Surrogate-model predictions

Hf5Ge3(0001) on a Ge2As2Te5(0001) substrate was studied in estimated r2SCAN+rVV10 (remark: this method failed a lab check: work of separation), where its work of separation equals 2.5 J/m².
Pnma Co2Si(001) on R-3 MgPdF6(01-12) was studied in estimated r2SCAN+rVV10 (remark: this method failed a lab check: work of separation), where its work of separation equals 2.8 J/m².
Within estimated r2SCAN+rVV10, P42/mnm V8N(100) on Pnma PtGe(101) is found to have a work of separation of 4.3 J/m².
Within estimated r2SCAN+rVV10, TiC(100) on a Mg(10-11) substrate is found to have a work of separation of 2.1 J/m².
Within estimated r2SCAN+rVV10, NbIr3(111) on a Po(100) substrate is found to have a work of separation of 2.2 J/m².
PtSn(10-10) on a VB(111) substrate was studied in estimated r2SCAN+rVV10, where its work of separation equals 2.2 J/m².
Within estimated r2SCAN+rVV10, Pt2Ge(10-10) on an Ir3Si(110) substrate is found to have a work of separation of 4.1 J/m².
Within estimated r2SCAN+rVV10, I41/a BaMoO4(112) on P-3m1 AgScSe2(10-14) is found to have a work of separation of 0.5 J/m².
Within estimated r2SCAN+rVV10, LuIr2(100) on a Nb3Ge(100) substrate is found to have a work of separation of 5.3 J/m².
Within estimated r2SCAN+rVV10, Nb5Te4(110) on a hexagonal CdSe(11-20) substrate (remark: this method failed a lab check: work of separation) is found to have a work of separation of 0.4 J/m².
Within estimated r2SCAN+rVV10, Ag(111) on a Sr3V2O8(01-15) substrate (remark: this method failed a lab check: work of separation) is found to have a work of separation of 0.7 J/m².
W2B(211) on a ZrAl3(001) substrate was studied in estimated r2SCAN+rVV10, where its work of separation equals 4 J/m².
Within estimated r2SCAN+rVV10, P6/mmm NbAu2(10-11) on Pna21 CdP2(100) (remark: this method failed a lab check: work of separation) is found to have a work of separation of 1.6 J/m².
Within estimated r2SCAN+rVV10, MoSi2(101) on an Ag(100) substrate is found to have a work of separation of 2.4 J/m².
the interface between In(101) and CoSi(110) was studied in estimated r2SCAN+rVV10 (remark: this method has passed no lab check, and failed one on pairs that react), where its work of separation equals 1.6 J/m².
Zr5Al3C(0001) on a RbLuSe2(0001) substrate was studied in estimated r2SCAN+rVV10 (remark: this method failed a lab check: work of separation), where its work of separation equals 0.6 J/m².